Estimates from a network trained on simulations for real and hypothetical materials (not first-principles results).

When Pt9Ni6Sc2Se9 (Pm, monoclinic) is calculated with ML-r2SCAN, the permittivity at 633 nm (ε2) is 18.5.
We ran ML-r2SCAN on Rh5Sc6Ge (Immm, orthorhombic) and found that its permittivity at 633 nm (ε2) is 8.3.
We ran ML-r2SCAN on LaCuY (P-6m2, hexagonal) and found that its permittivity at 633 nm (ε2) is 17.0.
We ran ML-r2SCAN on Au4Ir2Sr (I4/mmm, tetragonal) and found that its permittivity at 633 nm (ε2) is 18.3.